Machine-learning estimates, not calculations

Cmcm Y3Ge4(001) on P63mc GaN(11-20) by ML-predicted r2SCAN+rVV10 (remark: this method failed a lab check: work of separation) → W_sep 1.8 J m-2
cubic Co2MnAl (110)/hexagonal Ta4AlC3 (0001) by ML-predicted r2SCAN+rVV10 → W_sep 4.7 J m-2